Estimated by a model fitted to DFT

compound; case; functional; binding energy (positive if they attract) (Na_C(-2) + S_C(+2) → Na_C–S_C(0)) [eV]
4H-SiC; Na on C's site next to S on C's site; estimated HSE06; 1.92